Estimated by a model fitted to DFT

Formula, Theory, Work of separation W_sep [J m⁻²]
P63/mcm Hf5Si3(0001) on R3m NiS(11-20), ML-r2SCAN+rVV10, 3.6
YSF(0001) [P63/mmc]/Ge2As2Te5(0001) [P-3m1], ML-r2SCAN+rVV10, 0.4